formula & theory & remark & electron injection barrier [eV] \\
\hline
monolayer MoSSe (Se side down) on Pb(100) & ML-r²SCAN+rVV10 with HSE06 band edges & this method failed a lab check & 0.64 \\